Surrogate-model predictions

Te replacing O neighboring an O vacancy in m-zirconium dioxide was studied in ML-predicted hybrid DFT (HSE06) (remark: shallow levels aren't counted), where its transition level ε(+4/+2) measured from the VBM equals 1.52 eV. Within surrogate hybrid DFT (HSE06), Na replacing Si neighboring an interstitial Cu atom in α-quartz silica (remark: shallow levels aren't counted) is found to have a transition level ε(-1/-2) measured down from the CBM of 3.66 eV. Ti replacing Mo neighboring Zn replacing Mo in molybdenite (molybdenum disulphide) (P6<sub>3</sub>/mmc) was studied in ML-predicted hybrid DFT (HSE06), where its association energy for Ti<sub>Mo</sub> (q = -1) + Zn<sub>Mo</sub> (q = -2) ⇌ (Ti<sub>Mo</sub>–Zn<sub>Mo</sub>) (q = -3) (isolated defects minus complex) equals -0.42 eV. Within surrogate hybrid DFT (HSE06), Ge on La's site next to Mg on La's site in hexagonal La2O3 (P-3m1) (remark: shallow levels aren't counted) is found to have a transition level ε(-2/-4) measured down from the CBM of 0.74 eV. Within ML-estimated hybrid DFT (HSE06), Y replacing Ga neighboring an interstitial F atom in α-gallium nitride is found to have an association energy for Y<sub>Ga</sub> (q = 0) + F<sub>i</sub> (q = 0) ⇌ (Y<sub>Ga</sub>–F<sub>i</sub>) (q = 0) (isolated defects minus complex) of 0.71 eV. Sb replacing Ge neighboring Y replacing Ge in alpha-quartz germania (P3<sub>1</sub>21) was studied in ML-predicted hybrid DFT (HSE06) (remark: shallow levels aren't counted), where its transition level ε(+2/+1) measured from the VBM equals 0.69 eV. Be on Cu's site next to Na on Cu's site in Cu2O (Pn-3m) was studied in ML-hybrid DFT (HSE06), where its association energy for Be<sub>Cu</sub> (q = +1) + Na<sub>Cu</sub> (q = 0) ⇌ (Be<sub>Cu</sub>–Na<sub>Cu</sub>) (q = +1) (isolated defects minus complex) equals 0.4 eV. Within ML-hybrid DFT (HSE06), Al replacing Hf neighboring Si replacing O in monoclinic hafnia (P2<sub>1</sub>/c) is found to have an association energy for Al<sub>Hf</sub> (q = -1) + Si<sub>O</sub> (q = -2) ⇌ (Al<sub>Hf</sub>–Si<sub>O</sub>) (q = -3) (isolated defects minus complex) of 0.47 eV. Sb replacing In neighboring Zr replacing Ga in CuAu-type In<sub>0.5</sub>Ga<sub>0.5</sub>As (modeled as an ordered alloy) was studied in surrogate hybrid DFT (HSE06), where its association energy for Fermi energy at the conduction band edge (isolated defects minus complex) equals -0.31 eV. Be on Zn's site next to a vacancy of O in wurtzite ZnO (P63mc) was studied in ML-predicted hybrid DFT (HSE06) (remark: shallow levels aren't counted), where its transition level ε(+2/0) measured from the VBM equals 2.05 eV. S replacing N neighboring Ti replacing Si in beta-silicon nitride was studied in ML-predicted hybrid DFT (HSE06), where its association energy for S<sub>N</sub> (q = -1) + Ti<sub>Si</sub> (q = -1) ⇌ (S<sub>N</sub>–Ti<sub>Si</sub>) (q = -2) (isolated defects minus complex) equals 0.43 eV. Within estimated hybrid DFT (HSE06), N replacing Si neighboring an interstitial Na atom in 4H-silicon carbide is found to have an association energy for Fermi energy at the valence band edge (isolated defects minus complex) of -0.09 eV. Within ML-predicted hybrid DFT (HSE06), F replacing S neighboring Na replacing Zn in zinc-blende ZnS (F-43m) (remark: shallow levels aren't counted) is found to have a transition level ε(0/-2) measured from the VBM of 3.14 eV. Within ML-estimated hybrid DFT (HSE06), C replacing N neighboring Mg replacing B in h-boron nitride (P6<sub>3</sub>/mmc) is found to have an association energy for C<sub>N</sub> (q = 0) + Mg<sub>B</sub> (q = -1) ⇌ (C<sub>N</sub>–Mg<sub>B</sub>) (q = -1) (isolated defects minus complex) of 0.2 eV. Within estimated hybrid DFT (HSE06), Be replacing Hf neighboring Ca replacing Hf in ordered Hf<sub>0.5</sub>Zr<sub>0.5</sub>O<sub>2</sub> (Pc) (modeled as an ordered alloy) is found to have an association energy for Be<sub>Hf</sub> (q = +1) + Ca<sub>Hf</sub> (q = 0) ⇌ (Be<sub>Hf</sub>–Ca<sub>Hf</sub>) (q = +1) (isolated defects minus complex) of 1.64 eV. A substitutional Sn impurity neighboring an interstitial Ni atom in carbon (C) (Fd-3m) was studied in ML-predicted hybrid DFT (HSE06) (remark: shallow levels aren't counted), where its transition level ε(0/-1) measured from the VBM equals 4.18 eV. Cd replacing In neighboring an interstitial Mn atom in c-indium(III) oxide was studied in estimated hybrid DFT (HSE06), where its association energy for Fermi energy at mid-gap (isolated defects minus complex) equals 1.81 eV. Within ML-estimated hybrid DFT (HSE06), Nb replacing Ga neighboring an O vacancy in beta-gallium(III) oxide is found to have an association energy for Fermi energy at the conduction band edge (isolated defects minus complex) of 0.18 eV. Na replacing Mg neighboring P replacing O in magnesium oxide (MgO) (Fm-3m) was studied in ML-predicted hybrid DFT (HSE06) (remark: shallow levels aren't counted), where its transition level ε(-1/-2) measured from the VBM equals 3.51 eV. V<sub>Y</sub>-mediated Ca<sub>Y</sub> diffusion in rhombohedral yttrium oxyfluoride (charge state -4) was studied in ML-DFT (r2SCAN), where its migration barrier equals 2.89 eV. Within surrogate hybrid DFT (HSE06), interstitial H next to interstitial Se in 2H-WSe2 (P63/mmc) is found to have an association energy for H<sub>i</sub> (q = 0) + Se<sub>i</sub> (q = 0) ⇌ (H<sub>i</sub>–Se<sub>i</sub>) (q = 0) (isolated defects minus complex) of 0.28 eV. Ga replacing W neighboring Mo replacing W in 2H-tungsten disulfide was studied in ML-estimated hybrid DFT (HSE06), where its association energy for neutral defects (isolated defects minus complex) equals -0.07 eV. Within surrogate hybrid DFT (HSE06), B on Ge's site next to interstitial Ge in diamond-cubic Ge (Fd-3m) is found to have an association energy for B<sub>Ge</sub> (q = -1) + Ge<sub>i</sub> (q = 0) ⇌ (B<sub>Ge</sub>–Ge<sub>i</sub>) (q = -1) (isolated defects minus complex) of 0.63 eV. Ga replacing Hf neighboring Y replacing Si in hafnium silicate (HfSiO<sub>4</sub>) (I4<sub>1</sub>/amd) was studied in surrogate hybrid DFT (HSE06), where its association energy for Fermi energy at the valence band edge (isolated defects minus complex) equals 1.12 eV.